Sn0.125Ge0.875/Ge0.21875Si0.78125, pseudomorphic on Si0.75Ge0.25(001) was studied in ML-HSE06 with spin–orbit coupling (remark: this method failed a lab check), where its electron barrier from the first layer into the second equals -0.24 eV.
Within ML-HSE06 with spin–orbit coupling, AlP0.75Sb0.25/Al0.5Ga0.5As on InP(110) (remark: this method failed a lab check) is found to have an electron barrier from the first layer into the second of 0.10 eV.
In0.75Ga0.25As0.5P0.5/GaSb0.6875As0.3125, pseudomorphic on InP(001) was studied in ML-HSE06 with spin–orbit coupling (remark: this method failed a lab check), where its electron barrier from the first layer into the second equals 0.44 eV.
Within ML-HSE06 with spin–orbit coupling, In0.5625Ga0.4375P0.9375Sb0.0625/In0.9375Al0.0625As0.375P0.625 on InP(001) (remark: this method failed a lab check) is found to have an electron barrier from the first layer into the second of -0.19 eV.
Ga0.1875Al0.8125As/GaAs, pseudomorphic on InP(001) was studied in ML-HSE06 with spin–orbit coupling (remark: this method failed a lab check), where its electron barrier from the first layer into the second equals -0.43 eV.
Ga0.6875In0.3125As/Al0.6875In0.3125P, pseudomorphic on AlP0.5625Sb0.4375(001) was studied in ML-HSE06 with spin–orbit coupling (remark: this method failed a lab check), where its electron barrier from the first layer into the second equals 0.37 eV.
In0.25Ga0.75As0.5Sb0.5/AlAs0.4375Sb0.5625 on InP(001) was studied in ML-HSE06 with spin–orbit coupling (remark: this method failed a lab check), where its electron barrier from the first layer into the second equals 0.51 eV.
Ga0.8125In0.1875As/In0.4375Al0.3125Ga0.25P, pseudomorphic on AlAs(001) was studied in ML-HSE06 with spin–orbit coupling (remark: this method failed a lab check), where its electron barrier from the first layer into the second equals 0.42 eV.
Within ML-HSE06 with spin–orbit coupling, In0.6875Al0.3125As0.6875P0.3125/Al0.25Ga0.75As0.25Sb0.75 on InP(001) (remark: this method failed a lab check) is found to have an electron barrier from the first layer into the second of 0.48 eV.
Within ML-HSE06 with spin–orbit coupling, In0.1875Al0.4375Ga0.375As/In0.4375Al0.4375Ga0.125P, pseudomorphic on GaAs(001) (remark: this method failed a lab check) is found to have an electron barrier from the first layer into the second of -0.09 eV.
Ge0.96875Si0.03125/AlAs, pseudomorphic on GaSb(001) was studied in ML-HSE06 with spin–orbit coupling (remark: this method failed a lab check), where its electron barrier from the first layer into the second equals 0.53 eV.
AlSb/Cd0.3125Mg0.6875Se0.625Te0.375, pseudomorphic on GaSb(001) was studied in ML-HSE06 with spin–orbit coupling (remark: this method failed a lab check), where its electron barrier from the first layer into the second equals -0.55 eV.